The numbers that follow are not calculations or measurements: all are machine-learned estimates of what the specified method would give. Some random noise has been added.

The ML-r2SCAN+rVV10 functional places the relaxed work of adhesion for Au(001) on C-ended WC(0001) (tungsten carbide structure) with Cl at 0.55 monolayer coverage trapped beneath the film (remark: this method has passed no lab check, and failed one on pairs that react) at 0.78 J/m².
According to ML-r2SCAN+rVV10, the relaxed interfacial work of separation for a layer of Ir(001) on a substrate of Pd2Si(0001) (Fe2P structure) with 1.3e15 C atoms per square centimetre sandwiched between them (remark: this method has passed no lab check, and failed one on pairs that react) equals 2.3 J/m².
Method: ML-r2SCAN+rVV10; property: relaxed work of separation; structure: polar orthorhombic hafnia-type HfO2(110) covered first with F at 1/2 monolayer coverage and then with Cu(001) (remark: this method failed a lab check: a work of adhesion's change between two substrates); value: 1.5 J/m².
Using ML-r2SCAN+rVV10, we find that the work of separation (relaxed, with the impurity staying on whichever surface gives the lower energy) for ThO2(111) (fluorite structure) covered first with 12.7 atoms of C per square nanometre and then with NiAl(110) (remark: this method failed a lab check: a work of adhesion's change between two substrates) is about 0.3 J/m2.
Modelling the TiN(001)/CoSi(001) (FeSi structure) interface after the addition of 1.3e15 P atoms per square centimetre (remark: this method has passed no lab check, and failed one on pairs that react) with ML-r2SCAN+rVV10, one finds that the relaxed adhesion energy (work per area to split the interface, minimized over which surface keeps the impurity) is 1.8 J/m2.
